Estimated by a model fitted to DFT

crystal & theory & remark & work of interfacial separation [J m-2] \\
\hline
film of tetragonal InGaAs2(100) [zincblende (110)] on monoclinic As2S3(010) & ML-r²SCAN+rVV10 & - & 0.37 \\
film of hexagonal Nb5N6(10-10) on cubic YMg(100) & ML-r²SCAN+rVV10 & - & 4.36 \\
Im-3m Ta(100) on P4/mmm TaRu(101) & ML-r²SCAN+rVV10 & - & 4.43 \\
film of hexagonal Hf(0001) on cubic GaSb(111)B & ML-r²SCAN+rVV10 & this method failed a lab check: work of separation & 2.95 \\